orthorhombic LaRh(001) on orthorhombic Gd3NbO7(010)
functional: ML-r²SCAN+rVV10
remark: this method failed a lab check
work of separation: 1.4 J/m²

cubic Ge(111) on cubic Li2Te(111)
functional: ML-r²SCAN+rVV10
remark: this method failed a lab check
work of separation: 0.6 J/m²

P212121 BaGeO3(001) on Cmcm YGe3(010)
functional: ML-r²SCAN+rVV10
remark: this method failed a lab check
work of separation: 1.3 J/m²

trigonal Ta2C(01-11) on tetragonal Nb5Te4(110), lattice match 4
functional: ML-r²SCAN+rVV10
remark: this method failed a lab check
work of separation: 1.7 J/m²

orthorhombic perovskite SrNbO3(010) on antifluorite K2S(111)
functional: ML-r²SCAN+rVV10
remark: this method failed a lab check
work of separation: 1.0 J/m²

orthorhombic ScGe2(010) on cubic CuI(110)
functional: ML-r²SCAN+rVV10
remark: this method failed a lab check
work of separation: 1.0 J/m²

tetragonal Ni3P(100) on rhombohedral BaTiO3(11-20)
functional: ML-r²SCAN+rVV10
remark: this method failed a lab check
work of separation: 1.3 J/m²

cubic GaSb(100) on rhombohedral CaUO4(11-20)
functional: ML-r²SCAN+rVV10
remark: this method failed a lab check
work of separation: 0.9 J/m²

tetragonal ZrH2(101) on cubic ScPd3(111)
functional: ML-r²SCAN+rVV10
remark: this method failed a lab check
work of separation: 2.9 J/m²

tetragonal CoPt(100) on rhombohedral RbSmSe2(11-20)
functional: ML-r²SCAN+rVV10
remark: this method failed a lab check
work of separation: 1.6 J/m²

TiAl3-type NbGa3(001) on B1 LiF(100), lattice match 2
functional: ML-r²SCAN+rVV10
remark: this method failed a lab check
work of separation: 0.3 J/m²

P63/mcm Ti5Si3(0001) on Fm-3m Co2FeAl(110)
functional: ML-r²SCAN+rVV10
remark: this method failed a lab check
work of separation: 4.0 J/m²

hexagonal LaCu2(0001) on trigonal La2O2S(0001), lattice match 2
functional: ML-r²SCAN+rVV10
remark: this method failed a lab check
work of separation: 1.1 J/m²

P63/mmc Zr(0001) on Cc Ga2Se3(010)
functional: ML-r²SCAN+rVV10
remark: this method failed a lab check
work of separation: 2.5 J/m²

rhombohedral AlF3(11-20) on trigonal Te(10-10)
functional: ML-r²SCAN+rVV10
remark: this method failed a lab check
work of separation: 0.2 J/m²

monoclinic CuAl(001) on orthorhombic OsP2(010)
functional: ML-r²SCAN+rVV10
remark: this method failed a lab check
work of separation: 2.3 J/m²

tetragonal TaO2(100) on monoclinic AlGa3N4(010) [wurtzite (11-20)]
functional: ML-r²SCAN+rVV10
remark: this method failed a lab check
work of separation: 1.9 J/m²

Fm-3m Rh2P(110) on P-3m1 HfSe2(0001)
functional: ML-r²SCAN+rVV10
remark: this method failed a lab check
work of separation: 0.8 J/m²

tetragonal TiAl(101) on tetragonal YSi2(103)
functional: ML-r²SCAN+rVV10
remark: this method failed a lab check
work of separation: 2.7 J/m²

hexagonal Zn(0001) on trigonal La2O3(0001)
functional: ML-r²SCAN+rVV10
remark: this method failed a lab check
work of separation: 0.7 J/m²

P63/mmc Ti(0001) on P63/mmc CuAlO2(10-10)
functional: ML-r²SCAN+rVV10
remark: this method failed a lab check
work of separation: 2.9 J/m²

P63/mmc NiSb(10-10) on P42/mnm GeO2(100)
functional: ML-r²SCAN+rVV10
remark: this method failed a lab check
work of separation: 0.3 J/m²

Pm-3m Fe4N(100) on P3221 SiO2(01-11), fit 2
functional: ML-r²SCAN+rVV10
remark: this method failed a lab check
work of separation: 2.2 J/m²

C2/m Ta2Te3(20-1) on R-3m NaYO2(0001)
functional: ML-r²SCAN+rVV10
remark: this method failed a lab check
work of separation: 0.3 J/m²

cubic ScS(100) on cubic CaS(100)
functional: ML-r²SCAN+rVV10
remark: this method failed a lab check
work of separation: 0.6 J/m²

C2/m BiS2(10-1) on I4/mmm In(101), fit 4
functional: ML-r²SCAN+rVV10
remark: this method failed a lab check
work of separation: 0.9 J/m²

orthorhombic TlAgTe(101) on rhombohedral Al2O3(0001), lattice match 2
functional: ML-r²SCAN+rVV10
remark: this method failed a lab check
work of separation: 0.8 J/m²

bct In(101) on monoclinic TaON(100)
functional: ML-r²SCAN+rVV10
remark: this method failed a lab check
work of separation: 0.8 J/m²

hexagonal C(0001) on anticotunnite Cs2S(101)
functional: ML-r²SCAN+rVV10
remark: this method failed a lab check
work of separation: 0.3 J/m²

hexagonal TaS2(0001) on orthorhombic SnS(100)
functional: ML-r²SCAN+rVV10
remark: this method failed a lab check
work of separation: 0.4 J/m²

tetragonal AgAlSe2(101) on tetragonal AgIn5Se8(001)
functional: ML-r²SCAN+rVV10
remark: this method failed a lab check
work of separation: 0.4 J/m²

F-43m AlSb(110) on P41212 SiO2(001)
functional: ML-r²SCAN+rVV10
remark: this method failed a lab check
work of separation: 1.5 J/m²